Estimates, from a fitted model

ML-estimated melting temperature [kelvin]:
RhPd4 is 1688
CaBr13 is 323
Al3Li9MoO12 is 1423
KCaCl3 is 968
DyCd is 1447
YbLu2 is 1378
Sn2Cu (Fm-3m) is 669
SeO is 496
CaYAgSe3 is 1481
NaAs (Fm-3m) is 860
Ag0.5Sn0.5 is 625
Sn2P is 743
KFeI4 is 661
Ti0.66Mn2.34 is 1492
Y2SO6 is 1806
AuI3 is 504
Al2CuGeCl12 is 415
Li2CdSnTe4 (Pmn21) is 920
Li2FeGe is 1094
In2SnS4 is 1088
S13Eu is 520
SrH3Br is 758
Lu3Se4 is 1994
Ce2In5Ag3 is 1185
K4TlF7 is 1004
NiPtO is 1619
Eu3SbN is 1700
Gd6Ru2Ga is 1200
TiI4O12 is 776
Ba3YTiS6 is 1810
Rb2MoCl6 is 808
EuSiS3 is 1364